According to ML-HSE06+SOC, the Zn0.9375Mg0.0625S0.1875Se0.8125/In0.0625Al0.3125Ga0.625P heterojunction on a (001) AlAs0.9375P0.0625 substrate (remark: this method failed a lab check) has a valence band step from In0.0625Al0.3125Ga0.625P to Zn0.9375Mg0.0625S0.1875Se0.8125 of -0.54 eV.

At the ML-r²SCAN+rVV10 with HSE06 band edges level, the RbN3(001)/Ba2OTe(001) heterointerface shows a valence band step from Ba2OTe to RbN3 of -2.24 eV.

At the ML-DFT-r2SCAN level, non-crystalline Si0.67La0.12P0.12Ca0.09Ox (remark: a learned potential made the glass) shows a DC dielectric constant of 6.48.

According to ML-r²SCAN+U, Cu2Rh2O5 in P1 has a modulus of elasticity in shear of 57 GPa.

At the ML-r²SCAN with HSE06 band edges level, O vacancy in Nb2MoO8 in Cmcm (remark: further charges may be stable) shows an acceptor level (0/−1) above E_v of 2.66 eV.

According to ML-DFT-r2SCAN, GeMg8O24Ti7(102) surface in I4/m has a surface energy per unit area of 1.29 J/m^2.

According to ML-DFT-r2SCAN, Ti2TaNbC4 in P2/m has an incompressibility of 296 GPa.

At the ML-DD-RSH-CAM level, substitutional Sc on the Mg site (Sc_{Mg}) in magnesium metagermanate in R-3 (remark: further charges may be stable) shows a donor level (+1/0) above E_v of 7.11 eV.

According to ML-r²SCAN+rVV10, BaS(100) covered by AgYTe2(001) (remark: this method failed a lab check) has a separation work of 0.57 J/m^2.

According to ML-DFT-r2SCAN, AsLaOZn in P6_3mc (absolute temperature 300 K) has a lattice contribution to thermal conductivity in the isotopically pure limit of 6.4 W/(m K).

According to ML-DFT-r2SCAN, Ba2Ca2P3 (barium calcium phosphide) in Ccce has an estimated E_g of 0.33 eV.

At the ML-r²SCAN+rVV10 level, non-crystalline As–S (46 at.% As and 54 at.% S) (remark: a learned potential made the glass) shows a mass density (ρ) of 3.25 g cm⁻³.

At the ML-DFT-HSE06 level, Ca12H2O33Ti11 in P1 shows an estimated E_g of 3.31 eV.

At the ML-DFT-r2SCAN level, the a-SiO2/Ag3Pt interface (remark: a learned potential made the glass; this method failed a lab check) shows a metal gate effective work function of 4.05 eV.

At the ML model of a learned potential level, non-crystalline Ge0.64Al0.24Ta0.12Ox shows a mass density (ρ) of 3.70 g cm⁻³.

According to ML-r²SCAN+rVV10, bilayer MgAl2Te4 (remark: this method failed a lab check) has an interfacial work of separation of 0.226 J/m^2.

At the ML-r²SCAN+rVV10 level, non-crystalline Ag–As–Se (22 at.% Ag, 35 at.% As and 43 at.% Se) (remark: a learned potential made the glass) shows a formation energy per atom (E_form) of -0.01 eV atom⁻¹.

According to ML-DFT-r2SCAN, Rb2Pd2Sn intermetallic in Immm has a modulus of elasticity in shear of 12.1 GPa.

According to ML-DFT-HSE06, As3Co3O41V12 in P-1 has an ε(0) of 13.9.

According to ML-DFT-HSE06, HgZn4Se5 (mercury zinc selenide) in R3m has an estimated E_g of 1.45 eV.

At the ML-DFT-r2SCAN level, Zr10Sb7 in P-31m shows a modulus of elasticity in shear of 50 GPa.

At the ML-r²SCAN with HSE06 band edges level, the NiSi2/ZnO(000-1) interface (remark: this method failed a lab check) shows an n-type Schottky barrier of -0.07 eV.

At the ML model of a dielectric-dependent hybrid+SOC level, the SrTi0.75Zr0.25O3/Pb0.5Ca0.5SnO3 heterojunction on a (001) KTa0.5Sb0.5O3 substrate (remark: this method failed a lab check) shows a conduction band step from SrZr0.25Ti0.75O3 to Ca0.5Pb0.5SnO3 of 0.41 eV.

According to ML-r²SCANh, NaLi2NbSi4O12 in P-1 has an ε(0) of 8.1.

According to ML-r²SCAN+U, Ni3MnF8 (nickel manganese fluoride) in C222 (absolute temperature 300 K) has a lattice contribution to thermal conductivity in the isotopically pure limit of 5.7 W/(m K).

At the ML-r²SCAN with HSE06 band edges level, YIr2 on 4H-SiC(000-1) (remark: this method failed a lab check) shows an n-type Schottky barrier of 1.18 eV.

According to ML-DFT-HSE06, BaCdTaAs3 (barium cadmium tantalum arsenide) in Cc has an electronic dielectric constant of 10.3.

At the ML-DFT-r2SCAN level, the (110) facet of TlAlTe2 (thallium aluminum telluride) in I4/mcm shows an IP of 4.64 eV.

At the ML-r²SCAN+rVV10 level, Pd2HfTe3 (palladium hafnium telluride) in P2_1/m shows an incompressibility of 35.6 GPa.

At the ML-DFT-HSE06 level, PH4CBr in P-1 shows an estimated E_g of 4.74 eV.

At the ML-r²SCAN+rVV10 level, S4Sc6Te6W in P4mm shows a modulus of elasticity in shear of 30.5 GPa.

At the ML-DFT-HSE06 level, substitutional Cd on the H site (Cd_{H}) in C6H8CoO4 in P2/c (remark: further charges may be stable) shows a donor level (+1/0) above E_v of 2.15 eV.